# Surrogate-model predictions for possibly hypothetical materials

an ML model of the study of adsorption in HSE06+D4 (starting from r2SCAN's structures) gives an Al<sub>2</sub>AuLaZn(1 0 0) slab (I-4m2) a HSE06+D4 adsorption energy of hydrogen of -0.66 eV.

an ML model of the study of adsorption in HSE06 (starting from r2SCAN+rVV10's structures) predicts that a PbS<sub>6</sub>SrTh<sub>2</sub>(1 0 0) slab (Pnma) has a HSE06 adsorption energy of CO of -0.30 eV.